According to ML-DFT (r2SCAN), a neutral Rh vacancy defect in MnRhSn [Pnma] (rhodium chemical potential at its upper limit) has a defect formation energy of 1.52 eV.
According to ML-r2SCAN+rVV10, a neutral P vacancy defect in BaAl2P2 [P21/c] (phosphorus chemical potential at its upper limit) has a defect formation energy of 3.48 eV.